Values estimated by a neural network for materials that may not exist (not simulated directly).

[ML-r²SCAN with HSE06 band edges] Y2In on InAlAs2(001) (remark: this method failed a lab check): Schottky barrier Φ_n = 0.14 eV
[ML-r²SCAN with HSE06 band edges] AuPb2 on SiGe(110) (remark: this method failed a lab check): Schottky barrier Φ_n = 0.84 eV
[ML-r²SCAN with HSE06 band edges] AuGa2–β-Ga2O3(-201) interface (remark: this method failed a lab check): Schottky barrier Φ_n = 0.35 eV
[ML-r²SCAN with HSE06 band edges] RhSn2–AlGaN2(10-10) interface (remark: this method failed a lab check): Schottky barrier Φ_n = 2.10 eV
[ML-r²SCAN with HSE06 band edges] Ti2Cu3–Si(100) interface (remark: this method failed a lab check): Schottky barrier Φ_n = 0.34 eV
[ML-r²SCAN with HSE06 band edges] Yb3Si5–ZnO(10-10) interface (remark: this method failed a lab check): Schottky barrier Φ_n = -0.33 eV
[ML-r²SCAN with HSE06 band edges] LaC2–c-BN(110) interface (remark: this method failed a lab check): Schottky barrier Φ_n = 1.99 eV
[ML-r²SCAN with HSE06 band edges] Cr3Ge–InAlAs2(001) interface (remark: this method failed a lab check): Schottky barrier Φ_n = 0.57 eV
[ML-r²SCAN with HSE06 band edges] Hf2Si–F-terminated diamond(111) interface (remark: this method failed a lab check): Schottky barrier Φ_n = 0.43 eV
[ML-r²SCAN with HSE06 band edges] MoIr3–6H-SiC(000-1) interface (remark: this method failed a lab check): Schottky barrier Φ_n = 0.88 eV
[ML-r²SCAN with HSE06 band edges] Hf2Ga3–Si(111) interface (remark: this method failed a lab check): Schottky barrier Φ_n = 0.39 eV
[ML-r²SCAN with HSE06 band edges] RuO2–α-Ga2O3(0001) interface (remark: this method failed a lab check): Schottky barrier Φ_n = 2.51 eV
[ML-r²SCAN with HSE06 band edges] Be5Au–GaN(10-10) interface (remark: this method failed a lab check): Schottky barrier Φ_n = 0.74 eV
[ML-r²SCAN with HSE06 band edges] Zr2Si–c-BN(001) interface (remark: this method failed a lab check): Schottky barrier Φ_n = 3.26 eV
[ML-r²SCAN with HSE06 band edges] LaSi–α-Ga2O3(0001) interface (remark: this method failed a lab check): Schottky barrier Φ_n = -0.01 eV
[ML-r²SCAN with HSE06 band edges] Pd2As–F-terminated diamond(110) interface (remark: this method failed a lab check): Schottky barrier Φ_n = 1.01 eV
[ML-r²SCAN with HSE06 band edges] MoIr on Ga2AsP(001) (remark: this method failed a lab check): Schottky barrier Φ_n = 1.01 eV
[ML-r²SCAN with HSE06 band edges] ZrN–GaSb(100) interface (remark: this method failed a lab check): Schottky barrier Φ_n = 0.50 eV
[ML-r²SCAN with HSE06 band edges] CuAl on AlN(10-10) (remark: this method failed a lab check): Schottky barrier Φ_n = 2.65 eV
[ML-r²SCAN with HSE06 band edges] W2B–3C-SiC(110) interface (remark: this method failed a lab check): Schottky barrier Φ_n = 0.53 eV
[ML-r²SCAN with HSE06 band edges] ErAs–Ge(110) interface (remark: this method failed a lab check; 4f levels left out): Schottky barrier Φ_n = 0.50 eV
[ML-r²SCAN with HSE06 band edges] VPt–Si(111) interface, with Ti segregated at the interface (remark: this method failed a lab check): Schottky barrier Φ_n = 0.58 eV
[ML-r²SCAN with HSE06 band edges] ErZn12–Ge(100) interface (remark: this method failed a lab check; 4f levels left out): Schottky barrier Φ_n = 0.42 eV
[ML-r²SCAN with HSE06 band edges] LaIr5–diamond(110) interface (remark: this method failed a lab check): Schottky barrier Φ_n = 4.09 eV